Neural-network predictions for possibly hypothetical materials.

[ML-r2SCAN+rVV10 with HSE06 band edges] ML MoS₂ contacted by ZrSiTe (remark: this method failed a lab check): electron barrier = 0.8 eV
[ML-r²SCAN] MgPtSi (Pnma): formation energy = -0.8 eV/atom
[ML-r2SCAN+rVV10] S6 Si1 Sn2 (C2/c), (111) surface plane: ionization energy = 6.2 eV
[ML-r2SCAN+U] Fe1 Mo1 O4 Zn1 (Imma): mean electron effective mass = 4 m_e